Estimates, from a fitted model

For each compound: ML-estimated band gap [electron-volts]; ML-estimated polycrystalline Young's modulus [GPa]; ML-estimated indentation hardness [gigapascals]; ML-estimated bulk modulus B [GPa]; ML-estimated enthalpy of formation [eV atom⁻¹]
Zn4MgTe5: 2.42, 53, 1.35, 47.2, -0.69
Mg0.9Ca0.1O: 7.33, 271, 8.8, 154, -3.11
K2ZrCl4Br2: 3.69, 21.0, 0.79, 14.6, -2.12
Sr2SmGaTe5: 1.17, 44.2, 1.98, 34.6, -1.42
Cu1.96Cd0.99Ge0.28Ti0.629P0.111Se4 (Pmn21): 1.25, 55, 2.33, 61, -0.56
Nd2S0.9Cr0.1O2: 3.28, 143, 6.0, 115, -3.49
AlC2H6SeBr3: 3.60, 11.7, 1.08, 8.8, -0.48
NaLaCr2O8: 2.51, 65, 3.95, 70, -2.33
Ba2VCu2Se5: 0.87, 54, 2.31, 42.2, -1.23
Rb0.8Cs0.2Br (Fm-3m): 6.77, 16.6, 0.106, 14.0, -2.03
Sb3CuS5: 1.18, 43.6, 1.41, 33.5, -0.30
Cs2ZrBr2F4 (Fm-3m): 5.09, 23.4, 1.34, 16.6, -3.10
RbMgI3: 4.56, 18.2, 0.64, 14.6, -1.48
AgAlGeTe4: 0.95, 42.8, 2.32, 30.2, -0.29
Ba0.6Sr1.4KIO6: 3.48, 98, 3.49, 80, -2.06
VTe2FeO8: 2.09, 93, 4.71, 63, -1.61
SrCaIn4O8: 3.80, 165, 7.3, 149, -2.33
NaTl6Br13: 2.33, 16.0, 0.409, 15.5, -0.81
TlYbSeS: 1.41, 59, 1.62, 47.5, -1.44
EuBr2: 3.53, 32.5, 0.68, 28.8, -2.38
Cd0.79Ga0.21Sb0.8Te0.2: 0.46, 52, 1.95, 46.7, -0.16
Cs2K8CdSb2As2: 0.92, 18.4, 0.95, 15.3, -0.54
B3GdO15V2Zn4: 3.21, 123, 7.7, 122, -2.49
As2WNCl12 (P21/c): 2.65, 13.4, 0.75, 9.2, -0.69
InP0.97Bi0.03: 1.20, 82, 4.63, 68, -0.33
SnS1.94O0.06 (P-3m1): 2.20, 52, 2.42, 29.8, -0.54
Sr2YTa0.94As0.06O6: 4.58, 196, 8.3, 147, -3.47
CdTeI: 2.03, 26.0, 0.77, 20.5, -0.45
TiSBr: 1.53, 45.1, 2.34, 23.1, -1.56
LiAg3TiSe4: 1.71, 31.7, 1.68, 35.6, -0.69
Na2PbCl4 (P4/mmm): 3.97, 26.1, 0.406, 20.0, -1.68
Zn0.38Mn0.62Ga2Se4: 2.45, 57, 2.77, 46.3, -0.80